Estimated by a model fitted to DFT

{"compound": "MnPd (110) covered by Nb₃Pt (111)", "method": "surrogate r2SCAN+rVV10", "ideal work of separation (W_sep) [J/m^2]": 3.59}
{"compound": "P (010) covered by Nb₄N₅ (001)", "method": "surrogate r2SCAN+rVV10", "remark": "this method failed a lab check: work of separation", "ideal work of separation (W_sep) [J/m^2]": 0.86}
{"compound": "ferroelectric orthorhombic HfO₂ (100) covered by NaN₃ (011̄2)", "method": "surrogate r2SCAN+rVV10", "ideal work of separation (W_sep) [J/m^2]": 0.92}
{"compound": "cubic PbTiO₃ (100) covered by Si (110)", "method": "surrogate r2SCAN+rVV10", "ideal work of separation (W_sep) [J/m^2]": 1.67}
{"compound": "NaBr (100) covered by LaZn₅ (101̄0)", "method": "surrogate r2SCAN+rVV10", "remark": "this method failed a lab check: work of separation", "ideal work of separation (W_sep) [J/m^2]": 0.61}
{"compound": "orthorhombic BiVO₄ (010) covered by SiC (110) (F4̄3m)", "method": "surrogate r2SCAN+rVV10", "ideal work of separation (W_sep) [J/m^2]": 2.23}
{"compound": "Im-3m Nb(110) on Pnma Ru2Si(010)", "method": "surrogate r2SCAN+rVV10", "ideal work of separation (W_sep) [J/m^2]": 5.05}
{"compound": "BaHBr (001) covered by ZrN (100)", "method": "surrogate r2SCAN+rVV10", "remark": "this method failed a lab check: work of separation", "ideal work of separation (W_sep) [J/m^2]": 0.62}
{"compound": "PtO₂ (010) covered by RbTmS₂ (101̄4)", "method": "surrogate r2SCAN+rVV10", "ideal work of separation (W_sep) [J/m^2]": 1.55}
{"compound": "HoHg (110) covered by LaRu₂ (110)", "method": "surrogate r2SCAN+rVV10", "ideal work of separation (W_sep) [J/m^2]": 3.1}
{"compound": "cubic GaN (111)B covered by Ni (111)", "method": "surrogate r2SCAN+rVV10", "remark": "this method failed a lab check: work of separation", "ideal work of separation (W_sep) [J/m^2]": 3.03}
{"compound": "Fm-3m Rh2P(100) on Im-3m Na(100)", "method": "surrogate r2SCAN+rVV10", "ideal work of separation (W_sep) [J/m^2]": 1.79}